Rough figures, taken from calculations and perturbed at random.

Density functional theory with approximate HSE06 puts the binding energy (positive if they attract) (Fermi level at the host's own trapped hole's level) for a defect pair of substitutional magnesium on the hafnium site and substitutional titanium on the hafnium site in polar orthorhombic HfO2 (Pca2_1, #29) (remark: the host may rearrange around Mg_Hf–Ti_Hf(+1); a lower state of Mg_Hf–Ti_Hf(+1) may be missing; the host may rearrange around Mg_Hf(+1); the host may rearrange around Ti_Hf(+2)) at 1.1 eV.
Density functional theory with approximate HSE06 with spin–orbit coupling puts the shift of the electron barrier for the Sb dopant occupying Si site 3 in plane 2 of an amorphous Ti0.50Si0.50 contact to Si (1 Ti and 4 Si nearest neighbors, sample 17) at -0.1 eV.
Method: approximate r2SCAN (VASP, unrelaxed); property: shift of the electron barrier; structure: As for Si in the film (site 8, with 9 Ti as neighbours) at a contact of amorphous Ti0.62(Si,Ge)0.38 on Si0.5Ge0.5, sample 2; value: -0.11 eV.
Note that the approximate HSE06 binding energy (positive if they attract) (between neutral defects) for a defect pair of an indium substitutional and carbon in an interstitial position in diamond cubic Si (Fd-3m, #227) is 1.5 eV.
Here the unrelaxed work of separation for the Pt(100)/ML phosphorene contact is given by approximate r2SCAN+rVV10 as about 3.99 J/m².
At the approximate HSE06 level, the binding energy (positive if they attract) (between neutral defects) for a defect pair of substitutional tungsten on the indium site and interstitial oxygen in bixbyite In2O3 is 3.47 eV.
Checked the approximate HSE06 binding energy (positive if they attract) (Al_Si(0) + La_Zr(-1) → Al_Si–La_Zr(-1)) for a defect pair of substitutional aluminum on the silicon site and substitutional lanthanum on the zirconium site in ZrSiO4 (I4_1/amd, #141) and got 0.29 eV.
Approximate HSE06 | a defect pair of substitutional aluminum on the hafnium site and substitutional tin on the hafnium site in monoclinic HfO2 (remark: the host may rearrange around Al_Hf–Sn_Hf(+1); the host may rearrange around Al_Hf(+1)) | binding energy (positive if they attract) (Fermi level at the host's own trapped hole's level) | about -0.02 eV
For the FePt(001) (P4/mmm)/CaMoO4(001) (I4_1/a) contact (remark: this method failed a lab check: a barrier's change between two metals on one substrate), the hole barrier expected from approximate r2SCAN+rVV10 with HSE06 band edges is about 4.79 eV.
If approximate HSE06 is used for Be on C's site next to interstitial C in C (Fd-3m) (remark: Be_C–C_i(+2) has rearranged away from the named sites; Be_C–C_i(0) has rearranged away from the named sites), the resulting transition level above valence band (+2/0) is about 3.18 eV.
Approximate r2SCAN+rVV10 with HSE06 band edges electron barrier for the TiB(101) (Pnma)/Mg2Si(111) (Fm-3m) contact (remark: this method failed a lab check: a barrier's change between two metals on one substrate): 0.12 eV.
The approximate HSE06 with spin–orbit coupling functional places the hole barrier from the first layer into the second for GaAs0.5Sb0.5/In0.25Ga0.75As on InP(001) at about 0.37 eV.
